Surrogate-model predictions

3C-carborundum, N diffusing interstitially, q = +2 by ML-r2SCAN -> migration barrier 2.34 eV
WSe2 (space group P63/mmc), Br migration by the interstitial mechanism, bulk 2H, charge -1 by surrogate r2SCAN -> migration barrier 1.2 eV